Learned estimates of DFT results (not simulated directly).

In0.125Al0.3125Ga0.5625N/Al0.6875Ga0.3125N on Al0.5Ga0.5N(10−10) | ML-HSE06+SOC (remark: this method failed a lab check) | valence band offset (In<sub>0.125</sub>Al<sub>0.3125</sub>Ga<sub>0.5625</sub>N relative to Al<sub>0.6875</sub>Ga<sub>0.3125</sub>N): 0.51 eV
Si0.25Ge0.75/Si0.46875Ge0.53125 on Si0.75Ge0.25(001) | ML-HSE06+SOC (remark: this method failed a lab check) | valence band offset (Si<sub>0.25</sub>Ge<sub>0.75</sub> relative to Si<sub>0.46875</sub>Ge<sub>0.53125</sub>): 0.24 eV
junction between In<sub>0.8125</sub>Ga<sub>0.1875</sub>As and In<sub>0.5</sub>Al<sub>0.5</sub>As<sub>0.6875</sub>P<sub>0.3125</sub> grown on GaSb(001) | ML-HSE06+SOC (remark: this method failed a lab check) | valence band offset (In<sub>0.8125</sub>Ga<sub>0.1875</sub>As relative to In<sub>0.5</sub>Al<sub>0.5</sub>As<sub>0.6875</sub>P<sub>0.3125</sub>): 0.20 eV
junction between In<sub>0.3125</sub>Ga<sub>0.6875</sub>As<sub>0.25</sub>Sb<sub>0.75</sub> and Ga<sub>0.5</sub>Al<sub>0.5</sub>As grown on InP(001) | ML-HSE06+SOC (remark: this method failed a lab check) | valence band offset (In<sub>0.3125</sub>Ga<sub>0.6875</sub>As<sub>0.25</sub>Sb<sub>0.75</sub> relative to Ga<sub>0.5</sub>Al<sub>0.5</sub>As): 0.88 eV
junction between GaSb and CdS<sub>0.4375</sub>Se<sub>0.5625</sub> grown on ZnTe(001) | ML-HSE06+SOC (remark: this method failed a lab check) | valence band offset (GaSb relative to CdS<sub>0.4375</sub>Se<sub>0.5625</sub>): 1.60 eV
Zn0.875Mg0.125Se/MgS0.375Se0.625 on Si0.25Ge0.75(110) | ML-HSE06+SOC (remark: this method failed a lab check) | valence band offset (Zn<sub>0.875</sub>Mg<sub>0.125</sub>Se relative to MgS<sub>0.375</sub>Se<sub>0.625</sub>): 0.85 eV
Si0.4375Ge0.5625/In0.375Ga0.625P on Si0.28125Ge0.71875(001) | ML-HSE06+SOC (remark: this method failed a lab check) | valence band offset (Si<sub>0.4375</sub>Ge<sub>0.5625</sub> relative to In<sub>0.375</sub>Ga<sub>0.625</sub>P): 0.60 eV
ZnSe0.25Te0.75/MgSe on InP(001) | ML-HSE06+SOC (remark: this method failed a lab check) | valence band offset (ZnSe<sub>0.25</sub>Te<sub>0.75</sub> relative to MgSe): 1.76 eV
junction between Zn<sub>0.25</sub>Mg<sub>0.75</sub>S<sub>0.4375</sub>Te<sub>0.5625</sub> and MgS<sub>0.3125</sub>Se<sub>0.1875</sub>Te<sub>0.5</sub> grown on ZnTe(001) | ML-HSE06+SOC (remark: this method failed a lab check) | valence band offset (Zn<sub>0.25</sub>Mg<sub>0.75</sub>S<sub>0.4375</sub>Te<sub>0.5625</sub> relative to MgS<sub>0.3125</sub>Se<sub>0.1875</sub>Te<sub>0.5</sub>): 0.16 eV
Si0.75Ge0.15625Sn0.09375/Si0.65625Ge0.34375 on Ge(001) | ML-HSE06+SOC (remark: this method failed a lab check) | valence band offset (Si<sub>0.75</sub>Ge<sub>0.15625</sub>Sn<sub>0.09375</sub> relative to Si<sub>0.65625</sub>Ge<sub>0.34375</sub>): -0.01 eV
junction between Si<sub>0.34375</sub>Ge<sub>0.65625</sub> and Si<sub>0.65625</sub>Ge<sub>0.34375</sub> grown on Si<sub>0.75</sub>Ge<sub>0.25</sub>(001) | ML-HSE06+SOC (remark: this method failed a lab check) | valence band offset (Si<sub>0.34375</sub>Ge<sub>0.65625</sub> relative to Si<sub>0.65625</sub>Ge<sub>0.34375</sub>): 0.34 eV
MgS0.3125Te0.6875/In0.125Al0.5625Ga0.3125Sb on ZnTe(001) | ML-HSE06+SOC (remark: this method failed a lab check) | valence band offset (MgS<sub>0.3125</sub>Te<sub>0.6875</sub> relative to In<sub>0.125</sub>Al<sub>0.5625</sub>Ga<sub>0.3125</sub>Sb): -1.45 eV